Calculated results with some random noise added

{"formula": "Ge-I", "case": "Al_Ge-B_Ge complex", "xc": "approximate HSE06", "stabilization energy of the pair in Al_Ge(-1) + B_Ge(-1) → Al_Ge–B_Ge(-2) [eV]": -0.04}
{"formula": "4H-SiC", "case": "As on Si's site next to a vacancy of C", "xc": "approximate HSE06", "binding energy of the 0 complex [eV]": 1.99}